# Properties predicted by machine learning for materials that may not exist

ML-r2SCAN+rVV10 with HSE06 band edges run on 1L-SnS in contact with Ga (010) (remark: this method failed a lab check) finished: Schottky barrier Φn = 0.89 eV
ML-r2SCAN+rVV10 with HSE06 band edges run on 1L-MoSi2N4 in contact with Nb2CS2 (remark: this method failed a lab check) finished: Schottky barrier Φn = 1.90 eV